Formula	Space group	System	Method	Remark	Result
hexagonal Tc2Ru2C	P63/mmc	one technetium and one ruthenium atom with their lattice sites swapped, charge: 0	ML-r²SCAN	-	energy to exchange two nearby atoms 0.20 eV
monoclinic CuAl(10-1)/rhombohedral RbTmO2(10-14) junction	-	-	ML-r²SCAN+rVV10	this method failed a lab check	work of separation 1.20 J/m²
monoclinic yttrium vanadate (YVO4)	P2/c	(110) facet, from the bulk band edges	ML-r²SCAN	-	ionization potential 7.47 eV
Sr3ScCu	P21/m	-	ML-r²SCAN	-	plasma frequency 1.72 eV
C3H6ClN3O4	Cmc21	(100) surface, from the bulk band edges	ML-HSE06	-	ionization potential 7.24 eV
orthorhombic CaInO(BO3)	Ccc2	-	ML-r²SCAN	-	mean electron mass 0.47 electron masses
(103)-oriented orthorhombic HfSc2N2 surface	Immm	-	ML-r²SCAN	-	surface energy 1.55 J/m²
hexagonal Pt2SbGe	P-6m2	-	ML-r²SCAN	-	bulk modulus 150 GPa